Crystal  Space group  System  Functional  Remark  Result
beryllium/6H-SiC(000-1) interface  -  -  ML-r2SCAN meta-GGA  -  interface energy 2.1 J/m²
(211) orthorhombic GaY2Si3 surface  Pnma  -  ML-r2SCAN meta-GGA  -  surface energy 0.9 J/m²
tetragonal Zr8Mg  I4/mmm  -  ML-r2SCAN meta-GGA  -  estimated band gap 0.0 eV
zirconium(10-10) (P63/mmc) on top of copper zinc germanium sulfide (001) (I-42m)  -  -  ML-r2SCAN+rVV10 with HSE06 band edges  this method failed a lab check  electron barrier 0.9 eV
triclinic Ti7MoC16O48  P-1  -  ML-HSE06 hybrid DFT  -  estimated band gap 1.3 eV
orthorhombic Ti2LuNaO6  Pmn21  -  ML-r2SCAN meta-GGA  -  mean electron mass 1.4 electron masses
BaZnSc  P-1  -  ML-r2SCAN meta-GGA  -  estimated band gap 0.0 eV
orthorhombic Cr3CaO4  Immm  -  ML-r2SCAN+U+rVV10  -  hole mass 2.6 m_e
monoclinic Li2SiTe3  Cc  -  ML-HSE06 with spin-orbit coupling  -  estimated band gap 1.9 eV
Sr4Ca6Si5O20  P-1  Ca migration by the vacancy mechanism, charge: 2, path: the easiest  ML-r2SCAN on a learned potential's paths  -  migration barrier 1.6 eV
AgMg(110)/β-gallia-structured alumina(100) interface  -  -  ML-r2SCAN+rVV10 with HSE06 band edges  -  electron barrier 1.9 eV
ML antimonene contacted by lead(110)  -  -  ML-r2SCAN+rVV10  -  unrelaxed work of separation 0.4 J/m²
(101) tetragonal MoIn2O6 surface  P42/mnm  -  ML-r2SCAN meta-GGA  -  surface energy 1.0 J/m²
a-Si0.92Zr0.06Al0.02O1.234N0.504  -  -  ML-r2SCAN meta-GGA  a learned potential made the glass  static dielectric constant 5.7
cadmium sulfide (100) (F-43m) on a scandium trialuminide (100) (Pm-3m) substrate  -  -  ML-r2SCAN+rVV10  this method failed a lab check  work of separation 1.9 J/m²
trigonal Bi2BaO6  P-31m  point defect K(Ba)  ML-r2SCAN with HSE06 band edges  further charges may be stable  transition level above valence band (+1/0) 0.9 eV
Ca3Al4Ga2Sn3O18  C2/c  -  ML-r2SCAN+U and HSE06  -  electronic permittivity 3.1
BaCaSiSnPt2  Amm2  -  ML-r2SCAN meta-GGA  -  resistivity at 300 K 34 μΩ cm
junction between Ca0.5Pb0.5HfO3 and Y0.5Bi0.5Sc0.75Lu0.25O3 grown on SrZr0.75Hf0.25O3(001)  -  -  an ML model of a dielectric-dependent hybrid + SOC  this method failed a lab check  hole barrier from the first layer into the second 0.1 eV
a-Sb20Te70Se10  -  -  ML-r2SCAN+rVV10  a learned potential made the glass  Young's modulus 20 GPa
(10-14) rhombohedral AlZn2Pd4Ca surface  R-3m  -  ML-RPBE  -  adsorption energy of N by RPBE 0.5 eV
hexagonal Ni  P63/mmc  strontium dissolved at low concentration  ML-r2SCAN meta-GGA  -  heat of solution from its element 3.4 eV
a-Al0.51Mg0.29Y0.2O0.542N0.542  -  -  ML-r2SCAN+rVV10  a learned potential made the glass  formation energy -2.3 eV/atom
C22H24CdCl2N8O2S2  P-1  -  ML-r2SCAN+rVV10  -  mean electron mass 7 electron masses